# Learned estimates of DFT results for materials that may not exist (not simulated directly)

With ML-r²SCAN with spin–orbit coupling, we obtain for CaSi₄N₆ (Cmcm, #63) a k-linear spin-splitting coefficient of the valence band of 0.0000 eV Å. With ML-r²SCAN+U, we obtain for Ca₂CrSbO₆ (P1̄, #2) an energy separation to the next valence band of the same spin of 0.093 eV. With ML-r²SCAN+U+rVV10 shifted to the HSE06 gap, we obtain for VBr₃ (P1̄, #2) an Abbe no. of 9.5. Calculations on Ca₂Co₅Ni₁₂ (R3̄m, #166) with ML-r2SCAN yield an ε2 at 3 eV excluding the intraband (Drude) term of 12.6. Calculations on Sr₂TiS₈O₂₈ (R3̄, #148) with ML-r²SCAN shifted to the HSE06 gap yield a direct-transition absorption onset at α = 1 × 10⁴ cm⁻¹ of 3.80 eV. With ML-r²SCAN+rVV10, we obtain for a rhombohedral NiS (112̄0)/orthorhombic PtSi (100) stack a contact potential difference Φ(film) − Φ(substrate) of 0.60 eV. Calculations on C₁₀H₉I₃N₂ (P1̄, #2) with ML-r²SCAN+rVV10 yield an energy spacing of the two uppermost valence bands of 0.060 eV. Calculations on Sr₂AlGa₆Au (C2/m, #12) with ML-r2SCAN yield a universal elastic anisotropy index of 0.68. With ML-r2SCAN, we obtain for TiNiB₄ (P6/mmm, #191) a longitudinal sound velocity vL of 9.58 km s⁻¹. Calculations on Ra₂ZnCaSb₂O (Immm, #71) with ML-r²SCAN+rVV10 yield an energy spacing of the two uppermost valence bands of 0.007 eV. Calculations on a WC-type MoP (101̄0)/tetragonal CuGaSe₂ (101) stack, coincidence cell 2 with ML-r²SCAN+rVV10 yield an interfacial dipole energy of 0.58 eV. Calculations on ordered GeTe₁.₅S₁.₅RhAu (Fmmm, #69) with ML-r2SCAN yield an ε2 at 0.5 eV excluding the intraband (Drude) term of 6.7. Calculations on Ga₄TiO₈ (C2/m, #12) (T = 300 K) with ML-r2SCAN yield a median mean free path of heat carriers of 29.3 nm. With ML-r²SCAN with spin–orbit coupling, we obtain for Cs₂NaInCl₆ (Fm3̄m, #225) a bandgap (r2SCAN, SOC included) of 3.82 eV. With ML-r²SCAN+rVV10, we obtain for amorphous Zn70W18Si12 oxide (remark: a learned potential made the glass) a ⟨CN_cation⟩ of 4.41. With ML-r²SCAN+U, we obtain for K2Rb4Co3F15 (P-1) a maximum phonon wavenumber of 592 cm-1. Calculations on Pd₃Pt₃Ga₂ (Pmmm, #47) with ML-r2SCAN yield an absorption cross section per unit volume of a small sphere in water from 700 to 1350 nm of 3.94 μm²/μm³. With ML-r2SCAN, we obtain for C₃H₇NO₇Zn (P2₁2₁2₁, #19) (T = 300 K) a median mean free path of heat carriers of 9.0 nm. With ML-r²SCAN+U shifted to the HSE06 gap, we obtain for ZrWO₄ (C2/m, #12) a predicted absorption onset relative to the band gap of 0.359 eV. Calculations on BaMn₂Sb₂ (P3̄m1, #164) (T = 300 K) with ML-r²SCAN+rVV10 yield a 50% thermal conductivity accumulation frequency of 49.1 cm-1. Calculations on glassy Al₀.₆Zr₀.₂₄Si₀.₁₆OxNy (N/(N+O) = 0.32) with ML-r²SCAN+rVV10 (remark: a learned potential made the glass) yield a ⟨CN_cation⟩ of 4.71. With ML-r2SCAN, we obtain for Al₁₀Pd₉Pt₆ (P4̄3m, #215) a reflectance at the dip minimum of 39.9 %. Calculations on LaAuIn (P2) with ML-r2SCAN yield a specific heat at constant volume at 298 K of 0.164 kJ/(kg K). With ML-r²SCAN with spin–orbit coupling, we obtain for ScGaHfO₅ (C2/m, #12) a k-linear conduction-band spin-splitting coefficient of 0.0000 eV Å. Calculations on Cu₃Ti₈S₁₆ (C2/m, #12) with ML-r2SCAN yield a DOS at EF of 0.435 per eV per atom. Calculations on EuCr₂As₂ (I4/mmm, #139) with ML-r2SCAN yield an imaginary relative permittivity (2nk) at 633 nm of 9.9. With ML-r2SCAN, we obtain for Nb₂SbO₆ (C2/c, #15) a R(633 nm) of 17.8 %. With ML-r²SCAN shifted to the HSE06 gap, we obtain for RaTi(BO₃)₂ (R3̄c, #167) an Abbe no. of 27.1. With ML-r²SCAN shifted to the HSE06 gap, we obtain for K₄CdSb₅O₁₅Cl (P4, #75) a predicted absorption onset relative to the band gap of 0.649 eV. Calculations on KMnTl3Sn2Br14 (P-1) with ML-r²SCAN with spin–orbit coupling yield a bandgap (r2SCAN, SOC included) of 1.27 eV. With ML-r²SCAN+rVV10, we obtain for Cs₂InSe₂Br (I4̄m2, #119) a total magnetic moment per atom of 0.000 Bohr magnetons per atom. With ML-r2SCAN, we obtain for LaTa₃Ti₂Sn₈Pt₄ (I4/mcm, #140) a mean atomic volume of 20.8 Å³/atom.